Machine-learning estimates, not calculations

4H-SiC, Va_Si-Ag_Si complex / ML-estimated hybrid DFT (HSE06) / binding energy of the complex for (Ag_Si-Va_Si)^× from Ag_Si^× + Va_Si^× (> 0 is attractive) 1.58 eV
zincite (ZnO), Cu_Zn-Br_O complex / ML-estimated hybrid DFT (HSE06) / binding energy of the complex for (Br_O-Cu_Zn)^• from Br_O^• + Cu_Zn^× (> 0 is attractive) 0.37 eV